ML-r2SCAN+rVV10 predicts that the (100) surface of Bi2TeO5 in Cmcm has an E_surf of 0.36 J m-2.
ML-r2SCAN gives the sodium nickel oxide NaNi3O4 in P-1 a K_0 of 157 GPa.
ML-r2SCAN gives Ca4Ga8GeIr3 in P4/mmm a K_0 of 80 GPa.
ML-r2SCAN+rVV10 predicts that Hf (10-11) on a BP (110) substrate (remark: this method failed a lab check) has a separation work of 3.80 J m-2.
ML-r2SCAN+rVV10 predicts that amorphous La0.53Nb0.4Si0.07O1.935 (remark: a learned potential made the glass) has an E-modulus of 77 GPa.
ML-r2SCAN+rVV10 gives HfGe2 (021) on a LaZn5 (11-21) substrate (remark: this method failed a lab check) a separation work of 2.07 J m-2.
ML-r2SCAN+rVV10 predicts that amorphous Ge0.47W0.3Si0.23O2.3 (remark: a learned potential made the glass) has a formation energy E_f of -2.11 eV per atom.
ML-r2SCAN gives the (0001) face of Pd-Zn-In compound Pd3ZnIn3 in R-3m a workfunction of 4.28 eV.
ML-r2SCAN with HSE06's shift gives amorphous Si0.78Al0.14B0.08OxNy (N/(N+O) = 0.2) (remark: a learned potential made the glass; this method failed a lab check) a predicted Tauc gap energy E_T of 5.91 eV.
ML-r2SCAN+rVV10 predicts that Ag3TcF2Cl6 in C2/m has a predicted E_gap of 0.00 eV.
ML-r2SCAN+rVV10 predicts that Y3HgAsS4 in P-1 (300 K) has a lattice thermal conductivity κ_l in the absence of isotopic disorder of 1.68 W/mK.
ML-r2SCAN gives an isolated Zr solute atom in iron in P63/mmc an enthalpy of solution from the pure element of 0.46 eV.